crystal; symmetry; case; method; remark; result
Ag2HgSnSe2S2; P1, no. 1; neutral missing S atom (v_S), S-rich; ML-r²SCAN+rVV10; -; formation energy 1.40 eV
AgMg2BiTe4; I-42m, no. 121; -; ML-r²SCAN+rVV10; without LO-TO splitting; highest zone-center phonon 241 cm-1
Cu3Be on amorphous ZrO2; -; -; ML-r²SCAN; a learned potential made the glass; unrelaxed work of separation 1.90 J/m²
SiTiTaOx glass (Si:Ti:Ta = 48:37:15); -; -; an ML model of a learned potential; -; density 3.50 g/cm³